Machine-learning estimates, not calculations

Formula	Symmetry	System	Functional	Remark	Result
zinc-blende GaP	F-43m	S at a P site paired with interstitial Co	ML-estimated HSE06	shallow levels aren't counted	ε(+1/0) above the valence band maximum 1.65 eV
CuAu-I ordered InGaAs2	P-4m2	Li in place of one In atom next to a Sc_Ga substitution, an ordered alloy	estimated HSE06	shallow levels aren't counted	transition level above valence band (-1/-2) 0.25 eV
wurtzite ZnO	P63mc	complex of substitutional gallium on the oxygen sublattice and a vacant oxygen site	ML-predicted HSE06	shallow levels aren't counted	transition level above valence band (+5/+3) 0.24 eV
antiferrodistortive SrTiO3	-	P on Ti's site next to Ti on O's site	estimated HSE06	shallow levels aren't counted	(+3/+1) level measured from the valence band maximum 2.8 eV
monoclinic HfO2	-	complex of an As atom occupying a Hf site and a C_O substitution	ML-predicted HSE06	shallow levels aren't counted	+1/-1 ionization level above the VBM 2.98 eV
Hf0.5Zr0.5O2 in hafnia's polar orthorhombic form, with Hf and Zr in alternate (001) planes	-	Be_Hf-Co_i complex	ML-estimated HSE06	shallow levels aren't counted	-1/-2 level, VBM-referenced 4.61 eV
beta-Si3N4	-	Be at an interstitial site in the first coordination shell of Ge substituting for Si	surrogate HSE06	shallow levels aren't counted	thermodynamic charge transition level (+2/0) from the valence band 2.65 eV
anatase TiO2	-	Nb on Ti's site next to interstitial Cr	ML-estimated HSE06	shallow levels aren't counted	ε(+3/+2) referenced to the valence band edge 2.64 eV
4H-SiC	-	substitutional Be on the C site and H at an interstitial site side by side	estimated HSE06	shallow levels aren't counted	+1/0 ionization level above the VBM 0.4 eV
wurtzite GaN	P63mc	Ba on Ga's site next to Sn on Ga's site	ML-estimated HSE06	shallow levels aren't counted	E(+1/0) − E_VBM 0.7 eV
wurtzite BeO	-	Fe_i defect with O on the Be sublattice as its nearest neighbour	ML-predicted HSE06	shallow levels aren't counted	transition level above valence band (-3/-4) 8.87 eV
monoclinic ZrO2	-	complex of As at an O site and B substituting for Zr	ML-predicted HSE06	shallow levels aren't counted	+6/+4 level, VBM-referenced 0.84 eV
rhombohedral LaAlO3	-	F_O-Zr_La pair	ML-predicted HSE06	shallow levels aren't counted	position of the +1/0 level above the VBM 5.31 eV
bulk 2H-MoS2	-	B replacing a Mo atom next to substitutional Re on the Mo sublattice	estimated HSE06	shallow levels aren't counted	transition level for 0/-1 relative to the VBM 0.22 eV
zinc-blende GaSb	-	single In atom replacing Ga directly beside the H_i defect	estimated HSE06	shallow levels aren't counted	(+1/-1) level measured from the valence band maximum 0.48 eV
α-quartz SiO2	P3221	Sn replacing a Si atom paired with Sn replacing a Si atom	ML-predicted HSE06	shallow levels aren't counted	location of ε(+1/0) above the valence band edge 0.06 eV